# Estimates from a network trained on simulations for materials that may not exist (not simulated directly)

- CaLuTeSe (space group I-42m, No. 121): ML-r²SCAN+rVV10 intensity reflection coefficient at 450 nm 15.5 %
- TaAg3Au4 (space group I4/mmm, No. 139): ML-DFT (r2SCAN) intensity reflection coefficient at 450 nm 56.6 %